Task: estimate the ML-DFT (r2SCAN) result for Mg2RuIr9 (P4/mmm, #123).
Answer: DOS(E_F) 0.8 per eV per atom

Task: estimate the ML-r²SCAN+U result for Ni2O(AsO4) (Amm2, #38).
Answer: bulk modulus 129 GPa

Task: estimate the ML-DFT (r2SCAN) result for ZrAgAu (Pnma).
Answer: formation energy with SOC -0.4 eV per atom

Q: What does ML-DFT (r2SCAN) give for Hf2Nb4In3C3 (C2/c, #15)?
A: The maximum ρλ over the transport axes is 38 ×10⁻¹⁶ Ω m².

Task: estimate the ML-r²SCAN+U result for BaCo2Ti2O7 (C2/c, #15).
Answer: energy width of the spin-wave spectrum 14 meV

Q: What does ML-DFT (r2SCAN) give for Pt2Zn3Ga4Sn (P-4m2, #115)?
A: The 633 nm reflectance is 69 %.

Q: What does ML-r²SCAN with HSE06 band edges give for Si substituting for As in CdGeAs2 (I-42d, #122) (in the growth that favours it most) (remark: further charges may be stable)?
A: The defect formation energy at the valence band maximum (q = +1) is 1.9 eV.

Q: What does ML-DFT (r2SCAN) give for BaSrSiO4 (P3)?
A: The predicted volumetric deformation potential of the energy gap is -6.5 eV.